Surrogate-model predictions

1. monoclinic HfO2, C_Hf-In_Hf pair: ML-HSE06 binding energy (attraction positive) for C_Hf(+2) + In_Hf(0) → C_Hf–In_Hf(+2) 1.05 eV